Surrogate-model predictions for known or invented materials (not simulated directly):

crystal  symmetry  case  functional  remark  result
Ca(111)/LaInO3(100) interface  -  -  ML-r2SCAN+rVV10 with HSE06 band edges  -  electron barrier 0.64 eV
Y3Ga/HfO2  -  -  ML-r2SCAN meta-GGA  a learned potential made the glass; this method failed a lab check  effective work function 3.27 eV
LaSc0.25Ga0.75O3–SrSnO3 heterointerface grown on BaHf0.75Ti0.25O3(001)  -  -  an ML model of a dielectric-dependent hybrid + SOC  this method failed a lab check  electron barrier from the first layer into the second -2.67 eV
Pd15GaBi4  P4/mmm  -  ML-r2SCAN meta-GGA  -  plasma frequency 2.96 eV
Dy4Hg3Al3As9  P-3m1  -  ML-r2SCAN meta-GGA  -  energy of formation -0.82 eV per atom
Bi  R-3m  dilute In solute  ML-r2SCAN+rVV10  -  heat of solution from its element 0.29 eV
melt-quenched amorphous 53.1Ta2O5·23.9La2O3·23HfO2  -  -  ML-r2SCAN+rVV10  a learned potential made the glass  Young's modulus 93 GPa
CdEu  Pbca  -  ML-r2SCAN meta-GGA  without LO-TO splitting  top optical phonon 123 cm⁻¹
melt-quenched amorphous 56Ta2O5·16.4Al2O3·27.6HfO2  -  -  ML-r2SCAN+rVV10  a learned potential made the glass  density 7.26 g/cm³
melt-quenched amorphous Co46W8P18N28  -  -  ML-r2SCAN meta-GGA  a learned potential made the glass; the modulus is about 15% above a fully relaxed glass's  Young's modulus 149 GPa
Fe3Ga on SiGe(001)  -  -  ML-r2SCAN with HSE06 band edges  this method failed a lab check  electron barrier 0.63 eV
Mg6Bi2SbAs4P  Pmmm  -  ML-r2SCAN+rVV10, from the Fermi surface  -  mean plasma frequency 3.33 eV
Si16PH27C13Se2Br2  P-1  -  ML-r2SCAN+rVV10  -  mean electron mass 2.41 electron masses
cubic Li2AgSb(110) on top of orthorhombic Bi2S3(100)  -  -  ML-r2SCAN+rVV10 with HSE06 band edges  -  valence offset (film less substrate) 2.39 eV
a-Ti60Ga15As25  -  -  ML-r2SCAN with HSE06's shift  a learned potential made the glass; this method failed a lab check  predicted Tauc gap 2.87 eV
K2Ca6Si4O15  P2/c  Li on Ca's site, in the growth that favours it most  ML-r2SCAN with HSE06 band edges  further charges may be stable  formation energy with Fermi level in mid gap -0.58 eV
orthorhombic Si2N2O(110) on top of cubic AlSb(110)  -  -  ML-r2SCAN+rVV10 with HSE06 band edges  -  valence offset (film less substrate) -2.38 eV
LaGa5(10-11) surface  P6/mmm  -  ML-r2SCAN meta-GGA  -  surface energy 0.64 J/m²
Zr2Nb8ZnBPb(211) surface  I-42d  -  ML-r2SCAN meta-GGA  -  work function 3.77 eV
Y6Ga4Hg3Se18  Fd-3m  -  ML-r2SCAN+rVV10  -  hole mass 1.19 m_e
La3CdAlS7  P63  La-on-Cd antisite (La(Cd))  ML-HSE06 hybrid DFT  further charges may be stable  transition level above valence band (+1/0) 2.84 eV
KBiTe2  Fd-3m  interstitial Mg  an ML model of the study of a defect (r2SCAN, against HSE06's band edges)  further charges may be stable  defect's formation energy in mid-gap, under the growth that favours it 1.03 eV
Ca2BiO2(AsO4)  Cmc21  Sn-for-Bi substitution (Sn(Bi))  ML-r2SCAN with HSE06 band edges  further charges may be stable  transition level above valence band (+1/0) 2.06 eV
PdCuAu2  P4/mmm  -  ML-r2SCAN meta-GGA  -  plasma frequency 6.97 eV